Estimated by a model fitted to DFT

{"compound": "tetragonal TiGa3(112) with a CsCl-type PrCd(110) overlayer", "method": "ML-predicted r2SCAN+rVV10", "work of separation (WoS) [J m-2]": 2.18}
{"compound": "I4/m Nb5Te4(100) on P63/m Ti3Se4(10-10)", "method": "ML-predicted r2SCAN+rVV10", "work of separation (WoS) [J m-2]": 1.22}
{"compound": "cubic Nb3Sn(111) with a fcc Cu(111) overlayer", "method": "ML-predicted r2SCAN+rVV10", "work of separation (WoS) [J m-2]": 3.21}
{"compound": "hexagonal Ta5N6(0001) with a hexagonal NbB2(10-11) overlayer", "method": "ML-predicted r2SCAN+rVV10", "work of separation (WoS) [J m-2]": 2.82}
{"compound": "fcc Au(111) with a cubic TaIr3(111) overlayer", "method": "ML-predicted r2SCAN+rVV10", "work of separation (WoS) [J m-2]": 3.23}
{"compound": "SiC(111)A (F-43m) with a hexagonal ZnO(0001)A overlayer", "method": "ML-predicted r2SCAN+rVV10", "work of separation (WoS) [J m-2]": 5.7}
{"compound": "cubic Nb3Ge(110) with a cubic LaRh2(110) overlayer", "method": "ML-predicted r2SCAN+rVV10", "work of separation (WoS) [J m-2]": 5.34}
{"compound": "hexagonal ScTe(10-11) with a fcc Au(100) overlayer", "method": "ML-predicted r2SCAN+rVV10", "work of separation (WoS) [J m-2]": 2.58}
{"compound": "Zn(0001)/V-ended V2AlC(0001) (211 MAX structure)", "method": "ML-predicted r2SCAN+rVV10", "remark": "this method has passed no lab check, and failed one on pairs that react", "interfacial cleavage energy [J m-2]": 3.33}
{"compound": "trigonal La2O2S(0001) with a monoclinic Ni3Sn4(100) overlayer", "method": "ML-predicted r2SCAN+rVV10", "remark": "this method failed a lab check: work of separation", "work of separation (WoS) [J m-2]": 1.29}
{"compound": "tetragonal CuAl2(101) with a tetragonal Zr5Te4(110) overlayer", "method": "ML-predicted r2SCAN+rVV10", "work of separation (WoS) [J m-2]": 1.11}
{"compound": "Pm-3m ZrIr3(111) on Fm-3m Ag(100)", "method": "ML-predicted r2SCAN+rVV10", "work of separation (WoS) [J m-2]": 2.93}